Approximate values from a learned model for materials that may not exist (not first-principles results)

[ML-r2SCAN] AgAuGaMn [P-4m2]: shear modulus = 22.0 GPa
[an ML model of a dielectric-dependent hybrid with spin–orbit coupling] junction between YGaxLu1−xO3 (x = 0.25) and LaAlxLu1−xO3 (x = 0.75), coherently strained to (001)-oriented LaAl0.75Lu0.25O3 (remark: this method failed a lab check): electron barrier from the first layer into the second = -0.17 eV
[ML-HSE06 with spin–orbit coupling] Hg0.4375Zn0.5625Te/In0.75Al0.25P on CdTe(001) (remark: this method failed a lab check): hole barrier from the first layer into the second = 0.23 eV
[ML-r2SCAN] C2Mo2Ta [P63/mmc], (10-12)-oriented surface: adsorption energy of S by r2SCAN = -3.10 eV
[ML-r2SCAN] Au2LaScSi2 [P-6m2]: bulk modulus = 106 GPa
[ML-r2SCAN+rVV10] Br4Ca8NP3 [R-3m]: hole mass = 4.0 m_e
[an ML model of a dielectric-dependent hybrid with spin–orbit coupling] junction between β-AlxIn1−xGaO3 (x = 0.75) and β-(AlxGa1−x)2O3 (x = 0.625), coherently strained to (001)-oriented β-Ga2O3 (remark: this method failed a lab check): hole barrier from the first layer into the second = 0.16 eV
[ML-r2SCAN+rVV10] B7InSb8 [F-43m], paired B-on-In and In-on-B antisites, charge: 0: energy to exchange two nearby atoms = -0.01 eV
[ML-r2SCAN+rVV10] amorphous As12Sb5Se83 (remark: a learned potential made the glass): Young's modulus = 13.2 GPa
[ML-r2SCAN+U] Ba2CaCo2O6 [R-3m]: electron effective mass = 13.1 m_e
[ML-r2SCAN+rVV10] amorphous Fe59Si41 oxynitride with 35% N (remark: a learned potential made the glass): density = 4.01 g/cm³
[ML-r2SCAN+rVV10 with HSE06 band edges] Pm-3m Sc3InN(100) on Pa-3 PtAs2(110) (remark: this method failed a lab check): electron barrier = 0.38 eV